Machine-learning estimates, not calculations

Task: estimate the surrogate HSE06 result for Ga on Hf's site next to Sc on Zr's site in Hf0.5Zr0.5O2 in hafnia's polar orthorhombic form, with Hf and Zr in alternate (001) planes.
Answer: binding energy with the Fermi level at mid-gap -0.07 eV

Task: estimate the surrogate HSE06 result for S substituting for O next to Al on the In sublattice in cubic In2O3.
Answer: binding energy (positive if they attract) (Fermi level at the conduction band's bottom) 0.32 eV

Q: What does ML-HSE06 give for the Bi-on-Si substitution as a nearest neighbour of an interstitial Co atom in diamond cubic Si in Fd-3m?
A: The fixed-charge binding energy (q = +1) is -0.03 eV.

Q: What does ML-predicted HSE06 give for a complex of a Se_Ge substitution and a F atom at an interstitial site in germanium?
A: The charge-neutral pair binding energy is 1.61 eV.

Task: estimate the surrogate HSE06 result for the Si-on-O substitution immediately neighbouring an interstitial F atom in wurtzite ZnO.
Answer: charge-neutral pair binding energy 2.05 eV

Task: estimate the ML-HSE06 result for the nearest-neighbour pair of one Be atom in an interstitial position and F at a site normally held by O in rutile GeO2.
Answer: binding energy of the +1 complex 0.19 eV

Task: estimate the estimated HSE06 result for one Ca atom in place of a host Si atom and H at an interstitial site side by side in β-Si3N4.
Answer: pair binding energy at total charge 0 1.81 eV

Q: What does ML-HSE06 give for Ni at a Zr site next to a Fe atom at an interstitial site in monoclinic ZrO2 in P21/c?
A: The binding energy of the complex formed via Ni_Zr(+1) + Fe_i(+3) → Ni_Zr–Fe_i(+4) is 0.22 eV.